formula; symmetry; theory; result
tetragonal Li2Ti3Pt2AuAl3; #119; ML-HSEsol; predicted band gap with spin-orbit coupling 1.22 eV
orthorhombic TiIrIn; #46; ML-r2SCAN; net magnetic moment 0.000 μB/atom
tetragonal Sc2TiFe3B12; #140; ML-r2SCAN; largest spin moment within a sphere 1.56 μB
orthorhombic Cr3Ni3Si; #44; ML-r2SCAN; size of the spin polarisation at Fermi level 0.4 %
LaGaOSe2; Pbcm; ML-r2SCAN; highest longitudinal phonon frequency at gamma 626 cm-1
orthorhombic CsBaAsS4; #62; ML-r2SCAN+rVV10 shifted to the HSE06 gap; birefringence at long wavelengths 0.045
orthorhombic La12Sc5In5IrPt; #65; ML-r2SCAN; reflectance (dip in reflectance) 48.7 %
Hf3NbP8; Pm; ML-r2SCAN; density 7.20 g/cm³
film of BaPd(010) on NbAs(001); -; ML-r2SCAN+rVV10; shortest distance across 2.71 Å
tetragonal Sr3Ni4Ge12Ru8; #137; ML-r2SCAN; reflectance (633 nm) 47.8 %
tetragonal TiCo6Al; #123; ML-r2SCAN; least unscreened plasma energy over polarisations 3.50 eV
tetragonal Zr4TaMg3; #123; ML-r2SCAN; lowest plasmon 15.3 eV
cubic InPdCuZn; #216; ML-r2SCAN; unscreened plasma energy of free electrons 8.71 eV
orthorhombic Sm7VSe4S4O4; #55; ML-r2SCAN shifted to the HSE06 gap; efficiency of an ideal solar cell 0.5 μm thick by direct absorption 7.9 %
V5W2Mo5; C2/m; ML-r2SCAN; interband ε2 (0.5 eV) 78
HfRuAg2; Pnma; ML-r2SCAN; interband ε2 (3 eV) 18.7
CsAgPbI3Br; P-1; ML-r2SCAN+rVV10; cohesive energy with spin-orbit coupling 2.42 eV/atom
cubic Fr2NpCl6; #225; ML-r2SCAN + spin-orbit coupling; conduction spin splitting 0.0 meV
hexagonal Ca2PtAl3; #194; ML-r2SCAN; plasmonic quality −ε1/ε2 at 633 nm 0.07
orthorhombic InBiSe3; #38; ML-r2SCAN+rVV10 and r2SCAN; strongest infrared line 105 cm-1
GaSb(110)/MgAl2C2(0001) interface; -; ML-r2SCAN+rVV10 with HSE06 band edges; conduction offset (film less substrate) -1.42 eV
tetragonal Gd2SbO2; #139; ML-r2SCAN; lead of parallel spins over the best other order -7 meV per magnetic atom
Si4IrO6; R-3c; ML-r2SCAN; magnon bandwidth 43 meV
tetragonal NpRhC2; #129; ML-r2SCAN; largest atomic moment 2.98 μB